Estimates for ideal, clean interfaces

{"formula": "Fd3̄m ZnAl₂O₄(111) on a P3₁21 GeO₂(101̄0) substrate", "xc": "ML-r²SCAN+rVV10", "work of interfacial separation [J m-2]": 2.4}
{"formula": "P6₃/mmc Co(0001) on a P2₁/c ZrO₂(110) substrate", "xc": "ML-r²SCAN+rVV10", "remark": "this method failed a lab check: work of separation", "work of interfacial separation [J m-2]": 1.3}
{"formula": "Fddd RuGa₂(001) on a R3m InSe(0001) substrate", "xc": "ML-r²SCAN+rVV10", "work of interfacial separation [J m-2]": 0.7}
{"formula": "I4/mcm Hf₂Ge(211) on an Im3̄m Nb(100) substrate", "xc": "ML-r²SCAN+rVV10", "work of interfacial separation [J m-2]": 3.7}
{"formula": "I4̄ Ti₃Ge(110) on a R3̄m Ge₄As₂Te₇(0001) substrate", "xc": "ML-r²SCAN+rVV10", "remark": "this method failed a lab check: work of separation", "work of interfacial separation [J m-2]": 1.7}
{"formula": "Fm3̄m Ag(110) on an Ibam Ti₆Ge₅(011) substrate", "xc": "ML-r²SCAN+rVV10", "work of interfacial separation [J m-2]": 2.4}
{"formula": "Fm-3m Pt(100) on Fd-3m NdPt2(100)", "xc": "ML-r²SCAN+rVV10", "work of interfacial separation [J m-2]": 4.3}
{"formula": "Pnnm NiSb2(101) on P42/mnm RuO2(110)", "xc": "ML-r²SCAN+rVV10", "work of interfacial separation [J m-2]": 1.5}
{"formula": "Fm-3m Xe(110) on P42/nmc HfO2(100)", "xc": "ML-r²SCAN+rVV10", "work of interfacial separation [J m-2]": 0.2}
{"formula": "R3̄m PdCoO₂(0001) on a P1̄ Mg₂V₂O₇(010) substrate", "xc": "ML-r²SCAN+rVV10", "remark": "this method failed a lab check: work of separation", "work of interfacial separation [J m-2]": 1.8}
{"formula": "Pm3̄m SrHg(110) on a Fm3̄m Al(100) substrate", "xc": "ML-r²SCAN+rVV10", "work of interfacial separation [J m-2]": 1.6}
{"formula": "Ba(110) on ZnAl2O4(001) (spinel structure)", "xc": "ML-r²SCAN+rVV10", "remark": "this method failed a lab check: a work of adhesion's change between two substrates", "work of separation (WoS) [J m-2]": 1.5}